Estimated by a model fitted to DFT

molybdenum diboride (10-11) covered by ruthenium (10-11) by ML-predicted r²SCAN+rVV10 => ideal work of separation 5.48 J/m^2
niobium monoboride (111) covered by aluminum diboride (10-11) by ML-predicted r²SCAN+rVV10 => ideal work of separation 3.79 J/m^2
NaTmS2 (0001) covered by cobalt disilicide (110) by ML-predicted r²SCAN+rVV10 (remark: this method failed a lab check: work of separation) => ideal work of separation 0.4 J/m^2
Pm-3m Sr3SnO(110) on Im-3m Li(110) by ML-predicted r²SCAN+rVV10 => ideal work of separation 0.88 J/m^2
molybdenum (100) covered by Nb2Se (001) by ML-predicted r²SCAN+rVV10 => ideal work of separation 2.73 J/m^2
Pm-3m TiRe(111) on R-3m RbTmO2(10-14) by ML-predicted r²SCAN+rVV10 (remark: this method failed a lab check: work of separation) => ideal work of separation 1.68 J/m^2
magnesium antimonate (001) covered by niobium arsenide (001) by ML-predicted r²SCAN+rVV10 (remark: this method failed a lab check: work of separation) => ideal work of separation 5.42 J/m^2
tungsten diboride (0001) covered by copper (110) by ML-predicted r²SCAN+rVV10 => ideal work of separation 4.21 J/m^2
Im-3m Cr(100) on P63/mmc Ti3Al(0001) by ML-predicted r²SCAN+rVV10 => ideal work of separation 3.21 J/m^2
beryllium (0001) coating on ceria (110) (fluorite structure) by ML-predicted r²SCAN+rVV10 (remark: this method failed a lab check: a work of adhesion's change between two substrates) => ideal work of separation 1.24 J/m^2
magnesium silicide (110) covered by vanadium nitride (100) by ML-predicted r²SCAN+rVV10 (remark: this method failed a lab check: work of separation) => ideal work of separation 1.14 J/m^2
Imm2 Cu2SnTe3(010) on C2/m Ga2O3(100) by ML-predicted r²SCAN+rVV10 (remark: this method failed a lab check: work of separation) => ideal work of separation 0.31 J/m^2